* ZnAs2 [P21/c], Zn migration by the vacancy mechanism, path: the easiest: ML-HSE06 on a learned potential's paths migration barrier 1.3 eV
* Ba3Sc2O6 [#139], Ba vacancy hopping, ion charge: 2, path: the easiest: ML-r²SCAN on a learned potential's paths migration barrier 1.4 eV
* Ba4YIn2SbO10 [#4], O vacancy hopping, ion charge: -2, path: the easiest: ML-HSE06 on a learned potential's paths migration barrier 0.6 eV
* Al2UO6 [#162], diffusion of interstitial O, ion charge: -2, path: the easiest: ML-HSE06 on a learned potential's paths migration barrier 1.2 eV